Surrogate-model predictions

HfIr<sub>3</sub>(111) [Pm-3m] on a potassium hydride (100) [Fm-3m] substrate
functional: ML-estimated r2SCAN+rVV10
remark: this method failed a lab check: work of separation
separation work: 1.18 J/m2

LaGa<sub>2</sub>(10-12) [P6/mmm] on a scandium trialuminide (100) [Pm-3m] substrate
functional: ML-estimated r2SCAN+rVV10
separation work: 1.91 J/m2

thulium(0001) [P6<sub>3</sub>/mmc] on a BaAg<sub>2</sub>(011) [Imma] substrate
functional: ML-estimated r2SCAN+rVV10
separation work: 1.66 J/m2

scandium(0001)/MgB-terminated aluminium diboride-type magnesium diboride (10−14) stack
functional: ML-estimated r2SCAN+rVV10
remark: this method has passed no lab check, and failed one on pairs that react
ideal work of separation (W<sub>sep</sub>): 3.19 J/m2

copper(100) [Fm-3m] on a CoGa(111) [Pm-3m] substrate
functional: ML-estimated r2SCAN+rVV10
separation work: 3.34 J/m2

Pm-3m ZrRu(100) on P63/mmc Hf2S(10-12)
functional: ML-estimated r2SCAN+rVV10
separation work: 4.93 J/m2

Pnnm NiSb2(010) on P63/mmc Hf(0001)
functional: ML-estimated r2SCAN+rVV10
separation work: 2.58 J/m2

Pnma CoB(210) on Fm-3m NaCl(100)
functional: ML-estimated r2SCAN+rVV10
remark: this method failed a lab check: work of separation
separation work: 0.62 J/m2

Co<sub>2</sub>FeAl(111) [Fm-3m] on a lanthanum oxysulfide (0001) [P-3m1] substrate
functional: ML-estimated r2SCAN+rVV10
remark: this method failed a lab check: work of separation
separation work: 2.33 J/m2

Ir(111) on Ni2B(112) (CuAl2 structure)
functional: ML-estimated r2SCAN+rVV10
remark: this method has passed no lab check, and failed one on pairs that react
ideal work of separation (W<sub>sep</sub>): 4.54 J/m2

tantalum phosphide (101) [I4<sub>1</sub>md] on an Y<sub>2</sub>BiO<sub>2</sub>(103) [I4/mmm] substrate
functional: ML-estimated r2SCAN+rVV10
separation work: 1.53 J/m2

yttrium tantalate (010) [P2/c] on a barium oxide (100) [Fm-3m] substrate
functional: ML-estimated r2SCAN+rVV10
separation work: 0.66 J/m2